{"formula": "ZnxCd1−xSe (x = 0.4375)/Hg0.1875Cd0.125Mg0.6875Se (substrate: ZnTe(001))", "xc": "ML-HSE06 + SOC", "remark": "this method failed a lab check", "conduction band offset (Hg0.1875Cd0.125Mg0.6875Se relative to Zn0.4375Cd0.5625Se) [eV]": 0.22}
{"formula": "InxAl1−xP (x = 0.75)/Si1−xSnx (x = 0.0625) (substrate: Si0.5Ge0.5(001))", "xc": "ML-HSE06 + SOC", "remark": "this method failed a lab check", "conduction band offset (Si0.9375Sn0.0625 relative to In0.75Al0.25P) [eV]": -0.46}
{"formula": "In0.4375Al0.5625As0.8125Sb0.1875/InAs (substrate: InAs(001))", "xc": "ML-HSE06 + SOC", "remark": "this method failed a lab check", "conduction band offset (InAs relative to In0.4375Al0.5625As0.8125Sb0.1875) [eV]": -0.72}
{"formula": "In0.25Al0.75As0.3125P0.6875/GaAs1−xPx (x = 0.125) (substrate: Ge(110))", "xc": "ML-HSE06 + SOC", "remark": "this method failed a lab check", "conduction band offset (GaAs0.875P0.125 relative to In0.25Al0.75As0.3125P0.6875) [eV]": -0.01}
{"formula": "ZnxCd1−xTe (x = 0.1875)/CdxMg1−xTe (x = 0.8125) (substrate: Zn0.25Mg0.75Te(001))", "xc": "ML-HSE06 + SOC", "remark": "this method failed a lab check", "conduction band offset (Cd0.8125Mg0.1875Te relative to Zn0.1875Cd0.8125Te) [eV]": 0.09}
{"formula": "AlxGa1−xSb (x = 0.4375)/GaAs1−xSbx (x = 0.75) (substrate: In0.875Al0.125As(110))", "xc": "ML-HSE06 + SOC", "remark": "this method failed a lab check", "conduction band offset (GaAs0.25Sb0.75 relative to Al0.4375Ga0.5625Sb) [eV]": -0.50}
{"formula": "In0.0625Al0.75Ga0.1875As/Cd0.625Mg0.375S0.5Se0.5 (substrate: In0.5625Ga0.4375As(001))", "xc": "ML-HSE06 + SOC", "remark": "this method failed a lab check", "conduction band offset (Cd0.625Mg0.375S0.5Se0.5 relative to In0.0625Al0.75Ga0.1875As) [eV]": -0.53}
{"formula": "In0.125Al0.25Ga0.625P/Si1−xGex (x = 0.84375) (substrate: GaAs(001))", "xc": "ML-HSE06 + SOC", "remark": "this method failed a lab check", "conduction band offset (Si0.15625Ge0.84375 relative to In0.125Al0.25Ga0.625P) [eV]": 0.01}